# Machine-learning estimates for materials that may not exist (not simulated directly)

Calculations on the orthorhombic ScAlN2 (010) [wurtzite (10-10)]/cubic ThO2 (111) interface, fit 3 with ML-r²SCAN+rVV10 with HSE06 band edges yield a valence band lineup (ScAlN2 measured from ThO2) of 2.12 eV.